| crystal | functional | remark | result |
|---|---|---|---|
| Zn0.875Cd0.125Se/Zn0.25Cd0.1875Mg0.5625S on Si0.5Ge0.5(001) | ML-HSE06+SOC | this method failed a lab check | VBO (Zn<sub>0.875</sub>Cd<sub>0.125</sub>Se relative to Zn<sub>0.25</sub>Cd<sub>0.1875</sub>Mg<sub>0.5625</sub>S) 1.21 eV |
| In<sub>0.625</sub>Ga<sub>0.375</sub>As/MgSe<sub>0.25</sub>Te<sub>0.75</sub> heterostructure, (001) orientation, at the in-plane lattice constant of InAs<sub>0.75</sub>P<sub>0.25</sub> | ML-HSE06+SOC | this method failed a lab check | VBO (In<sub>0.625</sub>Ga<sub>0.375</sub>As relative to MgSe<sub>0.25</sub>Te<sub>0.75</sub>) 0.77 eV |
| In0.375Al0.625As0.1875P0.8125/ZnSe on GaAs(110) | ML-HSE06+SOC | this method failed a lab check | VBO (In<sub>0.375</sub>Al<sub>0.625</sub>As<sub>0.1875</sub>P<sub>0.8125</sub> relative to ZnSe) 0.34 eV |
| Si<sub>0.71875</sub>Ge<sub>0.25</sub>Sn<sub>0.03125</sub>/Ge<sub>0.96875</sub>Sn<sub>0.03125</sub> heterostructure, (110) orientation, at the in-plane lattice constant of Ge | ML-HSE06+SOC | this method failed a lab check | VBO (Si<sub>0.71875</sub>Ge<sub>0.25</sub>Sn<sub>0.03125</sub> relative to Ge<sub>0.96875</sub>Sn<sub>0.03125</sub>) -0.47 eV |
| gallium arsenide/In<sub>0.5</sub>Al<sub>0.5</sub>P heterostructure, (001) orientation, at the in-plane lattice constant of GaP | ML-HSE06+SOC | this method failed a lab check | VBO (GaAs relative to In<sub>0.5</sub>Al<sub>0.5</sub>P) 0.82 eV |
| CdS<sub>0.8125</sub>Te<sub>0.1875</sub>/GaP<sub>0.6875</sub>Sb<sub>0.3125</sub> heterostructure, (001) orientation, at the in-plane lattice constant of AlAs<sub>0.4375</sub>P<sub>0.5625</sub> | ML-HSE06+SOC | this method failed a lab check | VBO (CdS<sub>0.8125</sub>Te<sub>0.1875</sub> relative to GaP<sub>0.6875</sub>Sb<sub>0.3125</sub>) -0.90 eV |
| Si<sub>0.78125</sub>Ge<sub>0.09375</sub>Sn<sub>0.125</sub>/Si<sub>0.875</sub>Sn<sub>0.125</sub> heterostructure, (110) orientation, at the in-plane lattice constant of Ge | ML-HSE06+SOC | this method failed a lab check | VBO (Si<sub>0.78125</sub>Ge<sub>0.09375</sub>Sn<sub>0.125</sub> relative to Si<sub>0.875</sub>Sn<sub>0.125</sub>) 0.03 eV |
| MgSe0.25Te0.75/CdTe on CdSe0.25Te0.75(110) | ML-HSE06+SOC | this method failed a lab check | VBO (MgSe<sub>0.25</sub>Te<sub>0.75</sub> relative to CdTe) -0.82 eV |
| In0.5625Ga0.4375P/GaAs0.1875P0.8125 on In0.375Al0.625As(001) | ML-HSE06+SOC | this method failed a lab check | VBO (In<sub>0.5625</sub>Ga<sub>0.4375</sub>P relative to GaAs<sub>0.1875</sub>P<sub>0.8125</sub>) -0.29 eV |
| Al<sub>0.625</sub>Ga<sub>0.375</sub>N/zinc oxide heterostructure, (0001) orientation, at the in-plane lattice constant of GaN | ML-HSE06+SOC | this method failed a lab check | VBO (Al<sub>0.625</sub>Ga<sub>0.375</sub>N relative to ZnO) -0.45 eV |
| Zn<sub>0.0625</sub>Cd<sub>0.9375</sub>S/In<sub>0.75</sub>Al<sub>0.25</sub>As heterostructure, (001) orientation, at the in-plane lattice constant of InAs | ML-HSE06+SOC | this method failed a lab check | VBO (Zn<sub>0.0625</sub>Cd<sub>0.9375</sub>S relative to In<sub>0.75</sub>Al<sub>0.25</sub>As) -1.10 eV |
| GaAs<sub>0.625</sub>Sb<sub>0.375</sub>/In<sub>0.1875</sub>Al<sub>0.8125</sub>As heterostructure, (110) orientation, at the in-plane lattice constant of InP | ML-HSE06+SOC | this method failed a lab check | VBO (GaAs<sub>0.625</sub>Sb<sub>0.375</sub> relative to In<sub>0.1875</sub>Al<sub>0.8125</sub>As) 0.72 eV |
| gallium antimonide/In<sub>0.6875</sub>Al<sub>0.3125</sub>As heterostructure, (001) orientation, at the in-plane lattice constant of AlSb | ML-HSE06+SOC | this method failed a lab check | VBO (GaSb relative to In<sub>0.6875</sub>Al<sub>0.3125</sub>As) 0.59 eV |
| Zn<sub>0.875</sub>Cd<sub>0.125</sub>Se/Al<sub>0.375</sub>Ga<sub>0.625</sub>As<sub>0.9375</sub>Sb<sub>0.0625</sub> heterostructure, (001) orientation, at the in-plane lattice constant of Zn<sub>0.875</sub>Cd<sub>0.125</sub>Se | ML-HSE06+SOC | this method failed a lab check | VBO (Zn<sub>0.875</sub>Cd<sub>0.125</sub>Se relative to Al<sub>0.375</sub>Ga<sub>0.625</sub>As<sub>0.9375</sub>Sb<sub>0.0625</sub>) -0.82 eV |
| ZnS<sub>0.0625</sub>Te<sub>0.9375</sub>/In<sub>0.25</sub>Al<sub>0.75</sub>As<sub>0.25</sub>Sb<sub>0.75</sub> heterostructure, (110) orientation, at the in-plane lattice constant of GaSb | ML-HSE06+SOC | this method failed a lab check | VBO (ZnS<sub>0.0625</sub>Te<sub>0.9375</sub> relative to In<sub>0.25</sub>Al<sub>0.75</sub>As<sub>0.25</sub>Sb<sub>0.75</sub>) -0.42 eV |
| Zn0.5625Cd0.4375Se/Cd0.5625Mg0.4375S0.9375Te0.0625 on InP(001) | ML-HSE06+SOC | this method failed a lab check | VBO (Zn<sub>0.5625</sub>Cd<sub>0.4375</sub>Se relative to Cd<sub>0.5625</sub>Mg<sub>0.4375</sub>S<sub>0.9375</sub>Te<sub>0.0625</sub>) 0.48 eV |
| InAs<sub>0.0625</sub>P<sub>0.9375</sub>/Cd<sub>0.9375</sub>Mg<sub>0.0625</sub>S<sub>0.875</sub>Te<sub>0.125</sub> heterostructure, (110) orientation, at the in-plane lattice constant of InP | ML-HSE06+SOC | this method failed a lab check | VBO (InAs<sub>0.0625</sub>P<sub>0.9375</sub> relative to Cd<sub>0.9375</sub>Mg<sub>0.0625</sub>S<sub>0.875</sub>Te<sub>0.125</sub>) 0.56 eV |
| CdS<sub>0.1875</sub>Te<sub>0.8125</sub>/Hg<sub>0.6875</sub>Cd<sub>0.3125</sub>Te heterostructure, (001) orientation, at the in-plane lattice constant of MgTe | ML-HSE06+SOC | this method failed a lab check | VBO (CdS<sub>0.1875</sub>Te<sub>0.8125</sub> relative to Hg<sub>0.6875</sub>Cd<sub>0.3125</sub>Te) -0.43 eV |
| In<sub>0.625</sub>Ga<sub>0.375</sub>As/In<sub>0.0625</sub>Al<sub>0.3125</sub>Ga<sub>0.625</sub>As<sub>0.125</sub>Sb<sub>0.875</sub> heterostructure, (001) orientation, at the in-plane lattice constant of In<sub>0.375</sub>Al<sub>0.625</sub>As | ML-HSE06+SOC | this method failed a lab check | VBO (In<sub>0.625</sub>Ga<sub>0.375</sub>As relative to In<sub>0.0625</sub>Al<sub>0.3125</sub>Ga<sub>0.625</sub>As<sub>0.125</sub>Sb<sub>0.875</sub>) -0.65 eV |
| In<sub>0.375</sub>Al<sub>0.25</sub>Ga<sub>0.375</sub>As<sub>0.1875</sub>Sb<sub>0.8125</sub>/Al<sub>0.25</sub>Ga<sub>0.75</sub>As<sub>0.1875</sub>Sb<sub>0.8125</sub> heterostructure, (001) orientation, at the in-plane lattice constant of GaSb | ML-HSE06+SOC | this method failed a lab check | VBO (In<sub>0.375</sub>Al<sub>0.25</sub>Ga<sub>0.375</sub>As<sub>0.1875</sub>Sb<sub>0.8125</sub> relative to Al<sub>0.25</sub>Ga<sub>0.75</sub>As<sub>0.1875</sub>Sb<sub>0.8125</sub>) 0.02 eV |
| In<sub>0.625</sub>Al<sub>0.375</sub>Sb/In<sub>0.125</sub>Ga<sub>0.875</sub>As<sub>0.1875</sub>Sb<sub>0.8125</sub> heterostructure, (110) orientation, at the in-plane lattice constant of GaSb | ML-HSE06+SOC | this method failed a lab check | VBO (In<sub>0.625</sub>Al<sub>0.375</sub>Sb relative to In<sub>0.125</sub>Ga<sub>0.875</sub>As<sub>0.1875</sub>Sb<sub>0.8125</sub>) 0.15 eV |
| magnesium sulfide/AlAs<sub>0.125</sub>P<sub>0.875</sub> heterostructure, (110) orientation, at the in-plane lattice constant of In<sub>0.0625</sub>Al<sub>0.9375</sub>P | ML-HSE06+SOC | this method failed a lab check | VBO (MgS relative to AlAs<sub>0.125</sub>P<sub>0.875</sub>) -1.80 eV |
| In<sub>0.75</sub>Al<sub>0.25</sub>Sb/In<sub>0.375</sub>Al<sub>0.625</sub>As<sub>0.5</sub>Sb<sub>0.5</sub> heterostructure, (001) orientation, at the in-plane lattice constant of In<sub>0.5625</sub>Al<sub>0.4375</sub>Sb | ML-HSE06+SOC | this method failed a lab check | VBO (In<sub>0.75</sub>Al<sub>0.25</sub>Sb relative to In<sub>0.375</sub>Al<sub>0.625</sub>As<sub>0.5</sub>Sb<sub>0.5</sub>) 0.21 eV |
| GaAs0.375P0.625/Al0.9375Ga0.0625P on GaAs(110) | ML-HSE06+SOC | this method failed a lab check | VBO (GaAs<sub>0.375</sub>P<sub>0.625</sub> relative to Al<sub>0.9375</sub>Ga<sub>0.0625</sub>P) 0.69 eV |
| indium arsenide/In<sub>0.375</sub>Al<sub>0.625</sub>As heterostructure, (001) orientation, at the in-plane lattice constant of GaAs | ML-HSE06+SOC | this method failed a lab check | VBO (InAs relative to In<sub>0.375</sub>Al<sub>0.625</sub>As) 0.52 eV |
| In<sub>0.1875</sub>Ga<sub>0.8125</sub>N/gallium antimonide heterostructure, (0001) orientation, at the in-plane lattice constant of GaN | ML-HSE06+SOC | this method failed a lab check | VBO (In<sub>0.1875</sub>Ga<sub>0.8125</sub>N relative to GaSb) -1.61 eV |
| Al0.375Ga0.625As/ZnSe0.0625Te0.9375 on InP(110) | ML-HSE06+SOC | this method failed a lab check | VBO (Al<sub>0.375</sub>Ga<sub>0.625</sub>As relative to ZnSe<sub>0.0625</sub>Te<sub>0.9375</sub>) -0.11 eV |
| Hg<sub>0.125</sub>Zn<sub>0.875</sub>S<sub>0.6875</sub>Te<sub>0.3125</sub>/In<sub>0.5625</sub>Al<sub>0.375</sub>Ga<sub>0.0625</sub>P heterostructure, (001) orientation, at the in-plane lattice constant of GaAs<sub>0.625</sub>P<sub>0.375</sub> | ML-HSE06+SOC | this method failed a lab check | VBO (Hg<sub>0.125</sub>Zn<sub>0.875</sub>S<sub>0.6875</sub>Te<sub>0.3125</sub> relative to In<sub>0.5625</sub>Al<sub>0.375</sub>Ga<sub>0.0625</sub>P) 0.19 eV |
| In<sub>0.25</sub>Ga<sub>0.75</sub>Sb/gallium antimonide heterostructure, (001) orientation, at the in-plane lattice constant of AlP | ML-HSE06+SOC | this method failed a lab check | VBO (In<sub>0.25</sub>Ga<sub>0.75</sub>Sb relative to GaSb) 0.12 eV |
| aluminum arsenide/In<sub>0.75</sub>Al<sub>0.25</sub>P heterostructure, (001) orientation, at the in-plane lattice constant of InP | ML-HSE06+SOC | this method failed a lab check | VBO (AlAs relative to In<sub>0.75</sub>Al<sub>0.25</sub>P) 0.13 eV |
| CdTe/In0.25Al0.6875Ga0.0625As on InAs(001) | ML-HSE06+SOC | this method failed a lab check | VBO (CdTe relative to In<sub>0.25</sub>Al<sub>0.6875</sub>Ga<sub>0.0625</sub>As) 0.22 eV |
| GaAs<sub>0.6875</sub>Sb<sub>0.3125</sub>/In<sub>0.6875</sub>Ga<sub>0.3125</sub>P heterostructure, (001) orientation, at the in-plane lattice constant of GaAs | ML-HSE06+SOC | this method failed a lab check | VBO (GaAs<sub>0.6875</sub>Sb<sub>0.3125</sub> relative to In<sub>0.6875</sub>Ga<sub>0.3125</sub>P) 0.86 eV |